Machine-learning estimates, not calculations

hexagonal V2AlC(0001)/orthorhombic BaZnF4(110) junction by ML-predicted r2SCAN+rVV10 (remark: this method failed a lab check: work of separation) => work of separation W_sep 1.7 J/m2
Fd-3m YRh2(111) on P63/mmc Ti2GaN(0001) by ML-predicted r2SCAN+rVV10 => work of separation W_sep 3.8 J/m2
Pnma Cr3C2(001) on Fd-3m La2Sn2O7(100) by ML-predicted r2SCAN+rVV10 (remark: this method failed a lab check: work of separation) => work of separation W_sep 2 J/m2
P42/n Zr3Ge(100) on Fd-3m ZrMo2(100) by ML-predicted r2SCAN+rVV10 => work of separation W_sep 4.2 J/m2
Cmce Ga(100) on R-3m LaCuO2(01-12) by ML-predicted r2SCAN+rVV10 (remark: this method failed a lab check: work of separation) => work of separation W_sep 0.9 J/m2
orthorhombic AgCuS(100)/rhombohedral KYS2(0001) junction by ML-predicted r2SCAN+rVV10 => work of separation W_sep 0.6 J/m2
rock-salt InTe(100)/chalcopyrite-type CuPN2(101) junction by ML-predicted r2SCAN+rVV10 (remark: this method failed a lab check: work of separation) => work of separation W_sep 1.6 J/m2
hexagonal ScB2(11-20)/tetragonal BaWO4(101) junction by ML-predicted r2SCAN+rVV10 (remark: this method failed a lab check: work of separation) => work of separation W_sep 1.1 J/m2